These calculated values have been blurred a little, so none is exact.

System: the N_{O}–Cu_{Zn} complex in ZnO; functional: approximate hybrid DFT (HSE06); binding energy (positive if they attract) (between neutral defects): 0.3 eV.
We consider Zn hopping between interstitial positions in θ-Al₂O₃ (doubly positive), for which the approximate DFT (r2SCAN) migration barrier (along [0 1 0]) is 0.7 eV.
We report the approximate hybrid DFT (HSE06) binding energy (positive if they attract) (between neutral defects) for the Vac_{O}–Nb_{Zr} complex in baddeleyite (ZrO₂) as -0.2 eV.
The approximate r²SCAN+rVV10 with HSE06 band edges prediction for the valence offset (film less substrate) of P2₁/c Ag₂SiS₃(001)/Pnnm osmium diantimonide (101) is about -1.3 eV.
Property: transition level above valence band (+2/+1); system: the Vac_{O}–Si_{La} complex in A-type La₂O₃; approximate PBE0 value: about 4.3 eV.
Our approximate DFT (r2SCAN) estimate of the segregation energy (from the interior of Ge) for In in place of Ge or Si at the interface of Si0.5Ge0.5 on Ge(001) (0.78×10¹⁴ per cm²) (remark: the alloy is an ordered stand-in) is 0.02 eV.
For the electron barrier from the first layer into the second of Al0.5625Ga0.4375As/AlAs on AlAs0.625P0.375(001), approximate HSE06 with spin–orbit coupling yields about -0.19 eV.
For a Vac_{N} center in AlN, we find the approximate PBE0 transition level above valence band (0/-1) to be about 5.4 eV.
